Properties predicted by machine learning for known or invented materials (not first-principles results)

compound & space group & theory & net spin moment [μB/atom] \\
\hline
Ge$_{4}$MoPd$_{2}$Pt$_{2}$ & I4mm & ML-r2SCAN+rVV10 & 0.000 \\